Q: What does ML-HSE give for HoLa2O4I (space group P4/mmm) (remark: 4f levels left out)?
A: The predicted band gap is 4.32 eV.

Task: estimate the ML-r²SCAN result for RbCaScS3 (space group P21/m, No. 11).
Answer: energy of formation -2.09 eV per atom